Estimates for ideal, clean interfaces

C2/m BaBiO3(010) on P-4m2 AlInAs2(100) [zincblende (110)]
functional: estimated r2SCAN+rVV10
W_sep: 2.18 J/m²